Predictions of a model fitted to DFT for possibly hypothetical materials:

1. film of orthorhombic Sr2Nb2O7 (010) on γ-AgI (100): ML-r²SCAN+rVV10 with HSE06 band edges valence band offset of Sr2Nb2O7 with respect to AgI -2.0 eV
2. film of cubic KBr (110) on tetragonal HfO2 (001): ML-r²SCAN+rVV10 with HSE06 band edges valence band offset of KBr with respect to HfO2 1.2 eV
3. P42/nmc HfO2(101) on R-3m MgCN2(01-12), fit 2: ML-r²SCAN+rVV10 with HSE06 band edges valence band offset of HfO2 with respect to MgCN2 -1.3 eV
4. film of orthorhombic CaNb2O4 (011) on cubic GaAs (110): ML-r²SCAN+rVV10 with HSE06 band edges valence band offset of CaNb2O4 with respect to GaAs 0.5 eV
5. F-43m GaN(110) on Cmc21 Bi2GeO5(100): ML-r²SCAN+rVV10 with HSE06 band edges valence band offset of GaN with respect to Bi2GeO5 1.0 eV
6. Fm-3m KI(100) on F-43m SiC(110): ML-r²SCAN+rVV10 with HSE06 band edges valence band offset of KI with respect to SiC -1.0 eV
7. film of rhombohedral ZnCO3 (10-14) on trigonal SiS2 (0001): ML-r²SCAN+rVV10 with HSE06 band edges valence band offset of ZnCO3 with respect to SiS2 -1.4 eV
8. film of rhombohedral B6P (01-12) on orthorhombic GeSe (100): ML-r²SCAN+rVV10 with HSE06 band edges valence band offset of B6P with respect to GeSe -1.0 eV
9. P213 RuGe(100) on F-43m AlP(100): ML-r²SCAN+rVV10 with HSE06 band edges valence band offset of RuGe with respect to AlP 1.0 eV
10. film of tetragonal ZrO2 (100) on tetragonal Rb2HgO2 (001): ML-r²SCAN+rVV10 with HSE06 band edges valence band offset of ZrO2 with respect to Rb2HgO2 -0.6 eV
11. Pnma YF3(010) on P21/c LaVO4(001): ML-r²SCAN+rVV10 with HSE06 band edges valence band offset of YF3 with respect to LaVO4 -2.2 eV
12. F-43m NbFeSb(110) on Pm-3m LaAlO3(110): ML-r²SCAN+rVV10 with HSE06 band edges valence band offset of NbFeSb with respect to LaAlO3 3.4 eV
13. film of tetragonal Ba4Sb2O (101) on orthorhombic Ag2BaSnS4 (001): ML-r²SCAN+rVV10 with HSE06 band edges valence band offset of Ba4Sb2O with respect to Ag2BaSnS4 0.7 eV
14. film of orthorhombic TlF (100) on tetragonal Tb2O2Te (101): ML-r²SCAN+rVV10 with HSE06 band edges (remark: 4f levels left out) valence band offset of TlF with respect to Tb2O2Te -2.8 eV
15. film of tetragonal PrOBr (001) on tetragonal Ba3In2O6 (001): ML-r²SCAN+rVV10 with HSE06 band edges (remark: 4f levels left out) valence band offset of PrOBr with respect to Ba3In2O6 -2.7 eV
16. film of cubic GaSb (110) on cubic Ba2MgWO6 (110): ML-r²SCAN+rVV10 with HSE06 band edges valence band offset of GaSb with respect to Ba2MgWO6 3.6 eV
17. film of cubic ZnSe (100) on tetragonal Cs2HgO2 (001): ML-r²SCAN+rVV10 with HSE06 band edges valence band offset of ZnSe with respect to Cs2HgO2 1.1 eV
18. film of cubic CsBr (110) on tetragonal LaCuOSe (100): ML-r²SCAN+rVV10 with HSE06 band edges valence band offset of CsBr with respect to LaCuOSe -2.6 eV
19. film of cubic CeO2 (110) on hexagonal ZnO (11-20): ML-r²SCAN+rVV10 with HSE06 band edges valence band offset of CeO2 with respect to ZnO -0.7 eV
20. film of perovskite GdScO3 (001) on cubic Na2S (110): ML-r²SCAN+rVV10 with HSE06 band edges (remark: 4f levels left out) valence band offset of GdScO3 with respect to Na2S -0.4 eV
21. film of trigonal HfS2 (0001) on cubic ZnSe (110), lattice match 2: ML-r²SCAN+rVV10 with HSE06 band edges valence band offset of HfS2 with respect to ZnSe -0.7 eV
22. I-42d MgGeP2(110) on Fd-3m ZnCr2O4(110), fit 2: ML-r²SCAN+rVV10 with HSE06 band edges valence band offset of MgGeP2 with respect to ZnCr2O4 1.4 eV
23. film of rhombohedral AlF3 (11-20) on cubic ZnS (111)B, lattice match 2: ML-r²SCAN+rVV10 with HSE06 band edges valence band offset of AlF3 with respect to ZnS -5.9 eV
24. P63/mmc LaSeF(10-10) on P63/mmc MoS2(0001): ML-r²SCAN+rVV10 with HSE06 band edges valence band offset of LaSeF with respect to MoS2 0.3 eV
25. F-43m CdTe(110) on P21/m HfS3(001): ML-r²SCAN+rVV10 with HSE06 band edges valence band offset of CdTe with respect to HfS3 1.1 eV
26. film of monoclinic ZrS3 (001) on cubic SrS (100): ML-r²SCAN+rVV10 with HSE06 band edges valence band offset of ZrS3 with respect to SrS -1.2 eV
27. film of trigonal SrMg2Bi2 (0001) on tetragonal CuInSe2 (110), lattice match 2: ML-r²SCAN+rVV10 with HSE06 band edges valence band offset of SrMg2Bi2 with respect to CuInSe2 0.9 eV
28. film of tetragonal TeO2 (100) on rhombohedral CuInO2 (01-12): ML-r²SCAN+rVV10 with HSE06 band edges valence band offset of TeO2 with respect to CuInO2 -1.4 eV
29. film of cubic NaF (100) on cubic LaN (100): ML-r²SCAN+rVV10 with HSE06 band edges valence band offset of NaF with respect to LaN -5.7 eV
30. Pnma PbCl2(101) on Pnma Na2S5(110): ML-r²SCAN+rVV10 with HSE06 band edges valence band offset of PbCl2 with respect to Na2S5 -2.0 eV
31. Pnnm FeSe2(010) on P-3m1 TiS2(0001): ML-r²SCAN+rVV10 with HSE06 band edges valence band offset of FeSe2 with respect to TiS2 -0.3 eV
32. film of cubic CaSe (100) on c-BN (110): ML-r²SCAN+rVV10 with HSE06 band edges valence band offset of CaSe with respect to BN 2.7 eV